Surrogate-model predictions

HfZrO4 (Pc), Sc occupying one Hf site immediately neighbouring In on the Hf sublattice, an ordered alloy by estimated HSE06 (remark: shallow levels aren't counted) -> transition level above valence band (+1/0) 0.51 eV
monoclinic HfO2, Sr substituting for Hf adjacent to substitutional Ba on the Hf site by surrogate HSE06 (remark: shallow levels aren't counted) -> 0/-2 thermodynamic level (from VBM) 1.55 eV
α-Al2O3, N_O substitutional defect and In on the Al sublattice side by side by estimated HSE06 (remark: shallow levels aren't counted) -> transition level above valence band (0/-1) 2.95 eV
monoclinic ZrO2, complex of the Zr monovacancy and La occupying one Zr site at nearest-neighbour separation by ML-estimated HSE06 (remark: shallow levels aren't counted) -> position of the -1/-3 level above the VBM 2.13 eV